formula	space group	system	method	remark	result
Fm-3m LiCl(100) on I-42d CuGaTe2(110)	-	-	ML-r²SCAN+rVV10 with HSE06 band edges	-	valence band lineup (LiCl measured from CuGaTe₂) -3.18 eV
amorphous In73C19Hf8 oxide	-	-	ML-r²SCAN	a learned potential made the glass	static relative permittivity εr 15.2
CaIn2B10O19	C2	Ca migration by the interstitial mechanism, charge: 2, path: the easiest	ML-r²SCAN on a learned potential's paths	-	migration barrier Em 1.83 eV
LaCuHg₂S₄	Cmcm, no. 63	-	ML-r²SCAN	-	hole effective mass mp* 1.16 m0
HfVO₄	Pc, no. 7	-	ML-r²SCAN+U	-	hole effective mass mp* 6.5 m0
antifluorite lithium oxide (111) grown on cubic barium sulfide (100)	-	-	ML-r²SCAN+rVV10 with HSE06 band edges	-	valence band lineup (Li₂O measured from BaS) -0.53 eV
La₃Ir₂Ga₉	Immm, no. 71	-	ML-r²SCAN	-	plasma energy 2.79 eV
orthorhombic AgCu₂PS₄(010) with an orthorhombic Pd₂B(101) overlayer	-	-	ML-r²SCAN+rVV10 with HSE06 band edges	this method failed a lab check	electron barrier height 1.68 eV